formula, symmetry, system, method, E_vac − E_VBM [eV]
PbNiO₃(112̄0) surface, R3̄, from the bulk band edges, ML-HSE06, 7.81
Y₂Mo₃O₁₂(001) surface, P4̄2₁m, from the bulk band edges, ML-r2SCAN, 9.11
Ca₂PbO₄(110) surface, Pbam, from the bulk band edges, ML-r2SCAN, 4.68
TiPN3, C2/c, "(22-1) surface, from the bulk band edges", ML-r2SCAN, 6.47
NbNOF₆(103) surface, P4₂cm, from the bulk band edges, ML-r2SCAN+rVV10, 9.78
CuRuF₇(001) surface, Imma, from the bulk band edges, ML-r2SCAN, 9.19
BaFe₂S₄(100) surface, Fd3̄m, from the bulk band edges, ML-HSE06, 5.77
Na₃VO₄(120) surface, Pmn2₁, from the bulk band edges, ML-r2SCAN, 5.46
LuZr₂O₆(011) surface, P1̄, from the bulk band edges, ML-r2SCAN+U, 6.91
KNa₃Al₄Ge₄O₁₆(100) surface, P2₁, from the bulk band edges, ML-r2SCAN, 7.01
CsBi₃P₂O₁₀(101̄7) surface, R3̄m, from the bulk band edges, ML-r2SCAN, 6.09
V₇Sn₄TeO₂₄(201̄) surface, C2/c, from the bulk band edges, ML-HSE06, 6.76
Cu₂BSiTe₂S₂(001) surface, C2, from the bulk band edges, ML-r2SCAN, 5.00
Ra2SrO3, P-3m1, "(10-10) surface, from the bulk band edges", ML-HSE06, 3.92
Ba2CdCu2HgO6, P4/mmm, "(101) surface, from the bulk band edges", ML-r2SCAN, 3.57
Ca₄AlSiP₅(0001) surface, P6₃/m, from the bulk band edges, ML-r2SCAN+rVV10, 4.30
BaSiO₃(010) surface, C222₁, from the bulk band edges, ML-HSE06, 6.07
SrFeF5, P21/c, "(10-4) surface, from the bulk band edges", ML-HSE06, 9.51
Na₂Mo₂O₇(111) surface, Cmce, from the bulk band edges, ML-HSE06, 8.40
Mg₅Sb₄P₄(131) surface, C2/m, from the bulk band edges, ML-r2SCAN, 4.64
P₂TeSe₂(001) surface, C2/m, from the bulk band edges, ML-r2SCAN+rVV10, 4.98
ZnIrF₆(011̄2) surface, R3̄, from the bulk band edges, ML-r2SCAN, 7.79
CdMnGeF₆(101̄2) surface, P3̄1c, from the bulk band edges, ML-HSE06, 6.95
Tl₂MoSe₄(111) surface, C2, from the bulk band edges, ML-r2SCAN, 5.27